Estimates, from a fitted model

For each compound: ML-estimated band gap [eV]; ML-estimated bulk modulus [GPa]; ML-estimated atomic volume [Å³]; ML-estimated Debye characteristic temperature [kelvins]; ML-estimated thermal conductivity κ [W/(m K)]
Ca3Si0.3Ge0.7O: 0.82, 67, 21, 439, 1.37
GaSb0.9As0.1: 0.65, 58, 28, 276, 12.1
NbAg3O2F4: 2.96, 56, 14.2, 172, 0.63
Pb0.92Ca0.08O: 2.39, 30, 19.3, 177, 1.58
EuCu2Ge0.04Sn0.96Se4: 1.57, 46, 25, 204, 1.12
Cd0.01Hg0.99O: 2.18, 45, 16.1, 144, 2.38
In0.9Ga0.1As: 0.48, 60, 27, 248, 8.8
TmCsGeS4 (P212121, #19): 3.16, 25, 27, 202, 1.00
InCuSe1.51S0.49: 1.10, 59, 23, 230, 3.08
Al2K2Se5: 2.57, 18, 29, 174, 1.07
TlNaSb2Se8: 1.44, 23, 28, 159, 0.58
SnNF: 2.63, 120, 13.3, 415, 12.8
SnCr4VSe2: 0.33, 90, 16.2, 313, 2.80
KBrO2: 2.99, 20, 19.4, 202, 1.53
cesium selenide: 3.26, 14, 44, 114, 0.78
Zn2Sr2SiO6: 4.64, 100, 13.4, 417, 2.16
Mg2Ge0.09Si0.91: 0.80, 55, 21, 567, 4.82
In2V4O13: 2.70, 48, 15.2, 352, 4.24
CrCsP2O7: 3.20, 55, 14.1, 414, 2.77
InHg4As2.83Br3.17: 1.70, 26, 28, 133, 0.485
RbSbP2S6: 2.85, 18, 25, 196, 0.91
Al0.67In0.33As: 1.95, 72, 24, 324, 8.0
MoO(P2O7): 2.67, 42, 12.8, 448, 5.0
V4MnO8: 1.19, 150, 10.9, 511, 3.55